Rb$_{5}$Te$_{2}$Cl [I4/mcm]
functional: ML-r2SCAN+rVV10
gap slope with pressure: 157 meV/GPa

Sn$_{2}$Ni$_{2}$CrNa$_{3}$F$_{18}$ [P1]
functional: ML-r2SCAN+U
gap slope with pressure: 18 meV/GPa

CrYP$_{2}$O$_{8}$ [P3$_{1}$21]
functional: ML-r2SCAN+U
gap slope with pressure: 30 meV/GPa

BeMgGe$_{2}$Sb$_{4}$ [I-4]
functional: ML-r²SCAN
gap slope with pressure: 11 meV/GPa